Surrogate-model predictions

tetragonal WSi2(110) on orthorhombic Pd3S(111); ML-predicted r²SCAN+rVV10; work per unit area to separate the interface into two free surfaces 3.42 J/m2